Surrogate-model predictions

SiC (F-43m), In migration by the interstitial mechanism, 3C, charge +3 by ML-predicted r2SCAN -> migration barrier 3.01 eV
GaN (P63mc), 0 state of Zn in interstitial configuration, wurtzite by estimated r2SCAN -> activation energy for migration 0.64 eV
SiO2 (P3221), mobile interstitial Nb in charge state +2, α-quartz by estimated r2SCAN -> long-range migration barrier 0.6 eV
rhombohedral LaAlO3, N_i with charge -1 by estimated HSE06 -> hopping barrier for long-range diffusion 1.52 eV
diamond, mobile interstitial S in charge state -2 by surrogate r2SCAN -> rate-limiting migration barrier 3.66 eV
MoS2 (P63/mmc), migration of interstitial Cl, bulk 2H, charge -1 by ML-estimated r2SCAN -> rate-limiting migration barrier 0.94 eV
rutile TiO2, Fe interstitial in charge state +3 by estimated HSE06 -> migration enthalpy 1.23 eV
MgO (Fm-3m), Pd_i in charge state +1, rock-salt by ML-estimated HSE06 -> migration enthalpy 0.46 eV